Neural-network predictions for materials that may not exist (not simulated directly).

Q: What does ML-HSE06+SOC give for In0.125Al0.875P/Al0.8125Ga0.1875As0.125P0.875 on InP(110) (remark: this method failed a lab check)?
A: The VBO (first layer relative to the second layer) is -0.11 eV.

Q: What does ML-r²SCAN+rVV10 give for Ga3Ta2Ge3Te4Se4 (No. 217)?
A: The bulk modulus is 37.6 GPa.

Q: What does ML-r²SCAN+rVV10 give for amorphous Sc51H49 at 1.650 g/cm³ (remark: a learned potential made the glass)?
A: The energy of formation from the elements is -0.58 eV per atom.

Task: estimate the ML-r²SCAN with HSE06's shift result for glassy Zr0.41Hf0.31Ta0.21Si0.07O2.1 (remark: a learned potential made the glass; this method failed a lab check).
Answer: estimated Tauc optical gap 4.99 eV

Q: What does ML-r²SCAN with HSE06 band edges give for a RhO2/AlN(0001) Schottky junction (remark: this method failed a lab check)?
A: The φ_Bn is 3.75 eV.

Q: What does ML-r2SCAN give for the (011) surface of HfTi2Sn3O12 (Amm2)?
A: The ionization potential is 7.73 eV.

Q: What does ML-r2SCAN give for a crystalline Ti3HfN4 gate on amorphous ZrO2, with 7 interfacial O atoms per nm² (remark: a learned potential made the glass)?
A: The ideal work of separation with unrelaxed surfaces is 4.94 J m⁻².

Task: estimate the ML-r2SCAN result for glassy silicon strontium magnesium oxynitride (Si0.8Sr0.17Mg0.03O1.643N0.105) (remark: a learned potential made the glass).
Answer: form. energy -2.85 eV per atom